Estimates, from a fitted model

For each compound: ML-estimated Debye temperature [kelvin]; ML-estimated polycrystalline shear modulus [GPa]; ML-estimated formation energy [eV/atom]; ML-estimated bulk modulus [GPa]
GdAl9Co2: 469, 70, -0.41, 98
LaGaP2: 346, 40.8, -1.07, 76
YP2Ag2 (space group I4/mmm, No. 139): 282, 40.7, -0.65, 85
Pr16In10Au3: 184, 24.4, -0.66, 57
Mn3Sn2Te6: 151, 15.5, -0.39, 27.9
CoBiSeO: 207, 32.0, -0.73, 73
Pd5SnP (space group P4/mmm): 261, 45.7, -0.56, 158
LaTiMn3: 295, 40.9, -0.15, 74